melt-quenched amorphous Se$_{0.45}$S$_{0.31}$Si$_{0.24}$ by ML-r2SCAN+rVV10 (remark: a learned potential made the glass) => formation energy -0.36 eV/atom
Ru$_{2}$Ga$_{10}$Mn$_{3}$La$_{2}$ in I4/mmm, no. 139, (107) slab by ML-RPBE => adsorption energy of H by RPBE -0.41 eV
melt-quenched amorphous Se$_{0.68}$In$_{0.18}$Ti$_{0.14}$ by ML-r2SCAN+rVV10 (remark: a learned potential made the glass) => Young's modulus 30.5 GPa
Dy4MgS7 in Cm by ML-HSE06 hybrid DFT (remark: 4f levels left out) => predicted band gap 1.62 eV
Y$_{3}$Lu$_{2}$S$_{7}$ in C2/m, no. 12 by ML-r2SCAN meta-GGA => predicted band gap 0.00 eV
amorphous Hf0.7La0.3O1.85 on In2AsP by ML-r2SCAN with hybrid band edges (remark: a learned potential made the glass; this method failed a lab check) => electron barrier 3.04 eV
Er$_{3}$Si$_{5}$/GaN (10$\bar{1}$0) Schottky contact by ML-r2SCAN with HSE06 band edges (remark: this method failed a lab check; 4f levels left out) => electron barrier 0.66 eV
MgNa$_{2}$PoTe$_{4}$ in I$\bar{4}$, no. 82 by ML-r2SCAN meta-GGA => bulk modulus 19.6 GPa
GaAs0.6875P0.3125/GaAs0.875Sb0.125 on GaAs(001) by ML-HSE06 + SOC (remark: this method failed a lab check) => hole barrier from the first layer into the second -0.31 eV
P42/mnm IrO2(110) on R-3m Sb2Te2Se(0001) by ML-r2SCAN+rVV10 (remark: this method failed a lab check) => work of separation 0.89 J/m²
Sb in R$\bar{3}$m, no. 166, dilute Ge dopant by ML-r2SCAN+rVV10 => heat of solution from its element 0.27 eV
InGaP$_{2}$ in P$\bar{4}$m2, no. 115, In$_{i}$ diffusion, ion charge: 3, path: the easiest by ML-r2SCAN on a learned potential's paths => migration barrier 0.83 eV